At the ML-r2SCAN+rVV10 level, P4/mmm MnAl(001) on P-3m1 HfS2(0001) (remark: this method failed a lab check) shows a W_sep of 1.36 J/m^2.
At the ML-r2SCAN+rVV10 level, HfSiO4 (110) (I41/amd) on an Al5C3N (0001) (P63/mmc) substrate (remark: this method failed a lab check) shows a W_sep of 0.69 J/m^2.
At the ML-r2SCAN+rVV10 level, Pnma SrNbO3(010) on Fm-3m CaTe(100) (remark: this method failed a lab check) shows a W_sep of 1.13 J/m^2.
At the ML-r2SCAN+rVV10 level, Pm-3m ThRh3(100) on R-3m CdCN2(01-12) (remark: this method failed a lab check) shows a W_sep of 1.74 J/m^2.
According to ML-r2SCAN+rVV10, Ba2Nb5O9 (001) (P4/mmm) on an YbSi2 (11-20) (P6/mmm) substrate (remark: this method failed a lab check) has a W_sep of 1.22 J/m^2.
At the ML-r2SCAN+rVV10 level, Cd (10-11) (P63/mmc) on a CdTe (100) (F-43m) substrate (remark: this method failed a lab check) shows a W_sep of 0.65 J/m^2.
At the ML-r2SCAN+rVV10 level, Cu (111) (Fm-3m) on a ThRh3 (100) (Pm-3m) substrate, fit 2 (remark: this method failed a lab check) shows a W_sep of 3.85 J/m^2.
According to ML-r2SCAN+rVV10, Zr9S2 (110) (I41/amd) on a BaMg2P2 (0001) (P-3m1) substrate (remark: this method failed a lab check) has a W_sep of 2.08 J/m^2.
At the ML-r2SCAN+rVV10 level, La2O2S (0001) (P-3m1) on a Ba3As2O8 (01-12) (R-3m) substrate (remark: this method failed a lab check) shows a W_sep of 0.78 J/m^2.
At the ML-r2SCAN+rVV10 level, Mg (0001) (P63/mmc) on a TaP (10-11) (P-6m2) substrate (remark: this method failed a lab check) shows a W_sep of 2.20 J/m^2.
According to ML-r2SCAN+rVV10, NaCl (100) (Fm-3m) on a RuSi (110) (P213) substrate (remark: this method failed a lab check) has a W_sep of 0.33 J/m^2.
According to ML-r2SCAN+rVV10, CaSe (100) (Fm-3m) on a TaON (100) (P21/c) substrate (remark: this method failed a lab check) has a W_sep of 0.72 J/m^2.